## orthorhombic Mn₂ZnSiS₄ [Pmn2₁], Mn diffusion via vacancies, ion charge: 1, path: the easiest
ML-r2SCAN on a learned potential's paths results
migration barrier Em: 0.84 eV

## orthorhombic CdBeSe₂ [Pmn2₁], interstitial Cd diffusion, ion charge: 1, path: the easiest
ML-HSE06 on a learned potential's paths results
migration barrier Em: 0.35 eV

## orthorhombic Ag₃NbS₄ [Pmn2₁], S diffusion via vacancies, ion charge: -2, path: the easiest
ML-HSE06 on a learned potential's paths results
migration barrier Em: 0.67 eV

## FePtBi6 [C2/m], Bi migration by the interstitial mechanism, path: the easiest
ML-r2SCAN+rVV10 on a learned potential's paths results
migration barrier Em: 0.50 eV

## monoclinic Y₃Mg₆BiPd₂Pt₆ [C2/m], Mg diffusion via vacancies, path: the easiest
ML-r2SCAN on a learned potential's paths results
migration barrier Em: 1.08 eV

## rhombohedral P [R-3m], P diffusion via vacancies, path: the easiest
ML-r2SCAN+rVV10 on a learned potential's paths results
migration barrier Em: 0.55 eV

## monoclinic Ba₆PrLuSi₃Se₁₅ [P2₁/m], interstitial Se diffusion, path: the easiest
ML-r2SCAN+rVV10 on a learned potential's paths results
migration barrier Em: 0.38 eV

## orthorhombic MoSn₃O₈ [Immm], O diffusion via vacancies, ion charge: -2, path: the easiest
ML-HSE06 on a learned potential's paths results
migration barrier Em: 1.21 eV

## trigonal Li₂Zn₃Si₂Ag₄SnSe₁₂ [P3m1], Ag diffusion via vacancies, ion charge: 1, path: the easiest
ML-HSE06 on a learned potential's paths results
migration barrier Em: 0.47 eV

## tetragonal Hf₃Mn₇Al₃V₃C₄ [P-4m2], interstitial Hf diffusion, path: the easiest
ML-r2SCAN on a learned potential's paths results
migration barrier Em: 1.18 eV

## rhombohedral Ti₂V₄C₅ [R-3m], vanadium diffusion via vacancies, path: the easiest
ML-r2SCAN on a learned potential's paths results
migration barrier Em: 3.78 eV

## face-centered cubic Rh, interstitial Rh diffusion, path: the easiest
ML-r2SCAN on a learned potential's paths results
migration barrier Em: 0.47 eV

## tetragonal Ba₂TiO₄ [I4/mmm], Ba diffusion via vacancies, ion charge: 2, path: the easiest
ML-HSE06 on a learned potential's paths results
migration barrier Em: 1.97 eV

## monoclinic SnSiO₄ [C2], O diffusion via vacancies, ion charge: -2, path: the easiest
ML-HSE06 on a learned potential's paths results
migration barrier Em: 0.88 eV

## monoclinic Fe₄W₂O₉ [C2], Fe diffusion via vacancies, ion charge: 3, path: the easiest
ML-HSE06 on a learned potential's paths results
migration barrier Em: 0.97 eV

## orthorhombic MgSeO₃ [Pnma], Mg diffusion via vacancies, ion charge: 2, path: the easiest
ML-HSE06 on a learned potential's paths results
migration barrier Em: 1.93 eV

## MnZrO3 [R-3], O migration by the vacancy mechanism, charge: -2, path: the easiest
ML-HSE06 on a learned potential's paths results
migration barrier Em: 0.75 eV

## monoclinic K₄Dy₃BiS₈ [C2/c], S diffusion via vacancies, ion charge: -2, path: the easiest
ML-HSE06 on a learned potential's paths results
migration barrier Em: 1.27 eV

## orthorhombic SiTe₃ [Pnma], interstitial Si diffusion, ion charge: 2, path: the easiest
ML-r2SCAN+rVV10 on a learned potential's paths results
migration barrier Em: 0.59 eV

## ScMg [Pm-3m], Mg migration by the interstitial mechanism, path: the easiest
ML-r2SCAN on a learned potential's paths results
migration barrier Em: 0.12 eV

## tetragonal Ta₈MnTeSe₉ [I4/m], interstitial Se diffusion, path: the easiest
ML-r2SCAN on a learned potential's paths results
migration barrier Em: 0.65 eV

## orthorhombic ScHf₂Pd₃ [Imma], Sc diffusion via vacancies, path: the easiest
ML-r2SCAN on a learned potential's paths results
migration barrier Em: 0.80 eV

## cubic GeCu₇ [Fm-3m], interstitial Cu diffusion, path: the easiest
ML-r2SCAN on a learned potential's paths results
migration barrier Em: 0.04 eV

## cubic CaTe [Fm-3m], Ca diffusion via vacancies, ion charge: 2, path: the easiest
ML-HSE06 on a learned potential's paths results
migration barrier Em: 1.58 eV